Machine-learning estimates for known or invented materials.

Interstitial Ra in RaTeO3 (P21/m) was studied in ML-DD-RSH-CAM (remark: further charges may be stable), where its ε(+1/0) − E_v equals 3.97 eV.